compound, method, remark, work of separation [J/m²]
NbPtTe₅ bilayer, ML-r2SCAN+rVV10, this method failed a lab check, 0.350
CoNiSe₄ bilayer, ML-r2SCAN+rVV10, this method failed a lab check, 0.686
Zr₂CuSe₄ bilayer, ML-r2SCAN+rVV10, this method failed a lab check, 0.352
Er₂CCl₂ bilayer, ML-r2SCAN+rVV10, this method failed a lab check, 0.228
bilayer Pd2InSe3, ML-r2SCAN+rVV10, this method failed a lab check, 0.536
NbOBr₂ bilayer, ML-r2SCAN+rVV10, this method failed a lab check, 0.226
bilayer MnVTe4, ML-r2SCAN+rVV10, this method failed a lab check, 0.404
CrO₂F₂ bilayer, ML-r2SCAN+rVV10, this method failed a lab check, 0.248